1. Pnma NiGe(001) on Ia-3d Y₃Al₅O₁₂(110): ML-r2SCAN+rVV10 with HSE06 band edges (remark: this method failed a lab check) n-type barrier height 2.3 eV
2. Im-3m Na(100) on P-3m1 HfSe₂(0001): ML-r2SCAN+rVV10 with HSE06 band edges (remark: this method failed a lab check) n-type barrier height 0.2 eV
3. Fm-3m NiSi₂(110) on Fm-3m CeO₂(110): ML-r2SCAN+rVV10 with HSE06 band edges (remark: this method failed a lab check) n-type barrier height 0.7 eV
4. Pm-3m Cu₃Au(100) on P6₃/mmc MoS₂(0001): ML-r2SCAN+rVV10 with HSE06 band edges (remark: this method failed a lab check) n-type barrier height 0.5 eV
5. Fd-3m ZrMo₂(111) on Cmc2₁ Si₂N₂O(100): ML-r2SCAN+rVV10 with HSE06 band edges (remark: this method failed a lab check) n-type barrier height 3.3 eV
6. Fm-3m ScB12(100) on R3m Sb2TeSe2(0001): ML-r2SCAN+rVV10 with HSE06 band edges (remark: this method failed a lab check) n-type barrier height -0.2 eV
7. P-3m1 TiTe₂(0001) on P3₁21 GaAsO₄(0001): ML-r2SCAN+rVV10 with HSE06 band edges (remark: this method failed a lab check) n-type barrier height 1.6 eV
8. Pm-3m NiAl(110) on I4/mmm Ba₂SnO₄(001), coincidence cell 2: ML-r2SCAN+rVV10 with HSE06 band edges (remark: this method failed a lab check) n-type barrier height 1.0 eV